interface of Si1−xGex (x = 0.90625) with ZnS1−xTex (x = 0.5625), strained to In0.25Al0.75As (001) by ML-HSE06+SOC (remark: this method failed a lab check) → conduction band offset ΔEc (positive if lower in the first layer) 0.52 eV